Surrogate-model predictions

Calculations on the complex formed by O in an interstitial position and vanadium in an interstitial position in elemental silicon with ML-predicted HSE06 (remark: shallow levels aren't counted) yield a (+2/+1) charge transition level above the VBM of 0.22 eV.

With surrogate r²SCAN, we obtain for N hopping between interstitial positions in carborundum (#186) (4H, 3+ charge state) a migration barrier of 1.66 eV.

With surrogate HSE06, we obtain for the complex formed by a N substitutional on O and Cr in an interstitial position (N_O–Crᵢ) in alpha-quartz silicon(IV) oxide (remark: shallow levels aren't counted) a (+1/0) charge transition level above the VBM of 4.33 eV.

Calculations on Na on Hf's site next to Sc on Hf's site in monoclinic HfO2 (P21/c) with ML-HSE06 (remark: shallow levels aren't counted) yield a (-1/-2) charge transition level above the VBM of 1.25 eV.

With surrogate HSE06, we obtain for the complex formed by a La substitutional on Al and C in an interstitial position (La_Al–Cᵢ) in α-aluminium oxide (#167) a complex binding energy (Fermi energy at the conduction band edge, positive if bound) of 0.59 eV.

Calculations on C migration by the vacancy mechanism in ZrO2 (P21/c) (monoclinic, on O's site, paired with a vacancy of O, charge +2) with ML-predicted r²SCAN yield a migration barrier of 2.23 eV.

Calculations on interstitial H next to interstitial Li in wurtzite GaN (P63mc) with ML-estimated HSE06 yield a complex binding energy (neutral defects, positive if bound) of 1.75 eV.

With ML-HSE06, we obtain for the complex formed by an O-on-N antisite defect and a S substitutional on N (ON–SN) in sinoite (disilicon dinitride oxide) a complex binding energy ((O_N-S_N)′′ formed from O_N′ + S_N′, positive if bound) of 0.61 eV.